However they are worded, all statements below give machine-learned estimates of the named method's results, not calculations or measurements. Some random noise has been added.

Density functional theory with ML-predicted HSE06 hybrid DFT puts the complex binding energy (positive means attraction) for neutral pair from neutral constituents for a substitutional boron dopant next to a substitutional boron dopant in diamond-cubic Ge at about 0.1 eV.
ML-predicted HSE06 hybrid DFT predicts the incremental binding energy (separate cluster and interstitial minus the combined complex, all neutral) for a single O interstitial held at a vacancy decorated with two Te on adjacent substitutional sites in Si (silicon) to be about 2.5 eV.
With the ML-predicted HSE06 hybrid DFT functional, the total association energy (energy released when the vacancy and all dopants come together, all species neutral) for the SnSb2V complex in diamond-cubic germanium (Fd-3m) works out to 3.38 eV.
We report the ML-predicted HSE06 hybrid DFT association energy (positive if bound) for neutral pair from neutral constituents for a sulfur–oxygen defect pair (S<sub>Ge</sub>–O<sub>i</sub>) in zincblende Si<sub>0.5</sub>Ge<sub>0.5</sub> (ordered alloy structure) as 1.45 eV.
With the ML-predicted HSE06 hybrid DFT functional, the total neutral-cluster binding energy for the vacancy-dopant cluster PMgV in diamond-cubic germanium (#227) works out to about 3.6 eV.
ML-predicted HSE06 hybrid DFT predicts the total binding energy (fully separated minus clustered, neutral charge states throughout) for the Sn2InV complex in Si to be 3.64 eV.
In the case of Ag_Ge-Ni_i in germanium, the binding energy E_b (positive if bound) for neutral defects from ML-predicted HSE06 hybrid DFT is 1.2 eV.
The short answer is that the ML-predicted HSE06 hybrid DFT binding energy (positive if they attract) (between neutral defects) for the Cr_{Si}-Mn_{i} complex in zinc-blende SiGe (ordered alloy structure) is about 2.52 eV.
For the E_bind (energy released on pairing) for neutral defects for the Ba_Si–Ptᵢ pair in diamond cubic Si, the ML-predicted HSE06 hybrid DFT value is about 2.9 eV.
Entry for Au at an interstitial site complexed with Fe at an interstitial site (Au_i–Fe_i) in zinc-blende Si0.5Ge0.5 (an ordered alloy): ML-predicted HSE06 hybrid DFT binding energy of the complex (positive means attraction) for neutral defects = about 0.67 eV.
In this work, the binding energy (positive if they attract) (between neutral defects) for Cu on Si's site next to interstitial C in zinc-blende SiGe (F-43m, an ordered alloy) at the ML-predicted HSE06 hybrid DFT level is 1.78 eV.
Next is interstitial Ti next to interstitial Zn in diamond cubic Si (Fd-3m), where ML-predicted HSE06 hybrid DFT puts the complex binding energy (positive means attraction) for neutral pair from neutral constituents at about 0.9 eV.
Note that the ML-predicted HSE06 hybrid DFT capture energy (drop in energy on adding one neutral interstitial to the neutral cluster) for the vacancy-dopant cluster SV in diamond-cubic Ge (Fd-3m) with one Cu atom in an interstitial position attached is 3.3 eV.
Within the ML-predicted HSE06 hybrid DFT approximation, the pairing energy (positive = bound) for neutral pair from neutral constituents for W on Ge's site next to interstitial Li in diamond-cubic Ge (Fd-3m) takes the value 1.6 eV.
According to ML-predicted HSE06 hybrid DFT, the neutral-interstitial binding energy for a vacancy with three Mg on neighbouring lattice sites in diamond cubic silicon (Fd3̄m, No. 227) after capturing Au at an interstitial site equals about 4.20 eV.
The predicted stepwise interstitial binding energy for diamond cubic silicon (Fd3̄m) containing the B_i defect attached to a vacancy with four Te on neighbouring lattice sites (remark: all defects neutral), using ML-predicted HSE06 hybrid DFT, is 0.96 eV.
